Machine-learning estimates, not calculations

{"compound": "P4/nmm PaAs2(001) on P212121 BaSiO3(001)", "method": "ML-r²SCAN+rVV10", "remark": "this method failed a lab check: work of separation", "interface separation energy [J/m2]": 0.6}
{"compound": "ThN(111) on top of In(001)", "method": "ML-r²SCAN+rVV10", "interface separation energy [J/m2]": 2.33}
{"compound": "NdZn(100) on top of PbSe(111)", "method": "ML-r²SCAN+rVV10", "remark": "this method failed a lab check: work of separation", "interface separation energy [J/m2]": 1.95}
{"compound": "TiAlN2(001) [rock salt (100)] on top of Ca2SiO4(100)", "method": "ML-r²SCAN+rVV10", "remark": "this method failed a lab check: work of separation", "interface separation energy [J/m2]": 1.09}
{"compound": "CoGa(110) on top of Si3Ge(110) [diamond structure (100)]", "method": "ML-r²SCAN+rVV10", "remark": "this method failed a lab check: work of separation", "interface separation energy [J/m2]": 2.56}
{"compound": "Fd-3m LaRu2(110) on I4/m Hf5Te4(110)", "method": "ML-r²SCAN+rVV10", "interface separation energy [J/m2]": 2.62}
{"compound": "Ti3AlC(100) on top of Nb3Sn(100)", "method": "ML-r²SCAN+rVV10", "interface separation energy [J/m2]": 3.31}
{"compound": "TiSi(110) on top of RbSmO2(10-14)", "method": "ML-r²SCAN+rVV10", "remark": "this method failed a lab check: work of separation", "interface separation energy [J/m2]": 1.03}
{"compound": "Sn(100) deposited on calcium hexaboride-type LaB6(111)", "method": "ML-r²SCAN+rVV10", "remark": "this method has passed no lab check, and failed one on pairs that react", "work of interfacial separation per unit area [J/m2]": 0.93}
{"compound": "CoSn2(110) on top of Ba2ZnO3(001)", "method": "ML-r²SCAN+rVV10", "remark": "this method failed a lab check: work of separation", "interface separation energy [J/m2]": 0.96}
{"compound": "SiO2(100) [P41212] on top of K2SnCl6(110)", "method": "ML-r²SCAN+rVV10", "interface separation energy [J/m2]": 1.17}
{"compound": "Au(100) on top of MoB2(01-12)", "method": "ML-r²SCAN+rVV10", "interface separation energy [J/m2]": 2.93}
{"compound": "Cr3Si(110) on top of LiGa(100)", "method": "ML-r²SCAN+rVV10", "interface separation energy [J/m2]": 3.27}
{"compound": "Nb3Ge(100) on top of ScGe2(010)", "method": "ML-r²SCAN+rVV10", "interface separation energy [J/m2]": 3.47}
{"compound": "Ce(001) deposited on B-ended rhombohedral MoB2-type MoB2(0001)", "method": "ML-r²SCAN+rVV10", "remark": "this method has passed no lab check, and failed one on pairs that react", "work of interfacial separation per unit area [J/m2]": 4.17}
{"compound": "P213 CoSi(100) on Pm-3m ZrRh3(100)", "method": "ML-r²SCAN+rVV10", "interface separation energy [J/m2]": 4.26}
{"compound": "Ti3InN(100) on top of AgAlO2(10-10)", "method": "ML-r²SCAN+rVV10", "remark": "this method failed a lab check: work of separation", "interface separation energy [J/m2]": 2.01}
{"compound": "P63/mmc Re(10-10) on Pca21 Bi2MoO6(110)", "method": "ML-r²SCAN+rVV10", "remark": "this method failed a lab check: work of separation", "interface separation energy [J/m2]": 1.98}
{"compound": "SrPd5(10-10) on top of TiSi(001)", "method": "ML-r²SCAN+rVV10", "interface separation energy [J/m2]": 3.73}
{"compound": "CuAu(101) on NbN(001) (rock salt structure)", "method": "ML-r²SCAN+rVV10", "remark": "this method has passed no lab check, and failed one on pairs that react", "work of interfacial separation per unit area [J/m2]": 1.83}
{"compound": "Au(100) on top of Al(111)", "method": "ML-r²SCAN+rVV10", "interface separation energy [J/m2]": 2.78}
{"compound": "Bi2Ru2O7(111) on top of ZrS2(0001)", "method": "ML-r²SCAN+rVV10", "remark": "this method failed a lab check: work of separation", "interface separation energy [J/m2]": 0.85}
{"compound": "HoAs(100) on top of CaS(100)", "method": "ML-r²SCAN+rVV10", "remark": "this method failed a lab check: work of separation", "interface separation energy [J/m2]": 1.38}
{"compound": "cubic ZnS(110) on top of K3AuO(110)", "method": "ML-r²SCAN+rVV10", "interface separation energy [J/m2]": 0.51}
{"compound": "NaHoS2(10-11) on top of RbYS2(11-20)", "method": "ML-r²SCAN+rVV10", "interface separation energy [J/m2]": 0.78}
{"compound": "Im-3m Li(110) on Cmcm V2B3(010)", "method": "ML-r²SCAN+rVV10", "interface separation energy [J/m2]": 2.45}
{"compound": "CuSe2(010) on top of Cu(111)", "method": "ML-r²SCAN+rVV10", "interface separation energy [J/m2]": 1.6}
{"compound": "Nb2O5(100) on top of AlF3(0001)", "method": "ML-r²SCAN+rVV10", "interface separation energy [J/m2]": 1.22}
{"compound": "R-3m NaYS2(0001) on Fmmm Rb2P3(111)", "method": "ML-r²SCAN+rVV10", "interface separation energy [J/m2]": 0.52}
{"compound": "P63/mmc CuScO2(10-10) on Fm-3m Ar(111)", "method": "ML-r²SCAN+rVV10", "interface separation energy [J/m2]": 0.15}
{"compound": "TaB2(10-11) on top of Ni3P(100)", "method": "ML-r²SCAN+rVV10", "interface separation energy [J/m2]": 3.28}
{"compound": "Fm-3m Ir(111) on Im-3m W(110)", "method": "ML-r²SCAN+rVV10", "interface separation energy [J/m2]": 6.13}